Estimated by a model fitted to DFT

| Crystal | Method | Work of separation (WoS) [J/m^2] |
|---|---|---|
| BN(0001) (P63/mmc)/CaCd2Sb2(10-11) (P-3m1) stack | ML-r2SCAN+rVV10 | 0.27 |